Values estimated by a neural network for known or invented materials.

Formula, Symmetry, Method, Longitudinal piezoelectric g constant maximised over direction [mV m/N]
YKGeS4, "P2_1, #4", ML-r²SCAN+rVV10 and r²SCAN, 50